Estimated by a model fitted to DFT

With estimated r²SCAN+rVV10, we obtain for orthorhombic Na2S5(110) on top of fluorite ThO2(110) a work of separation of 0.61 J/m².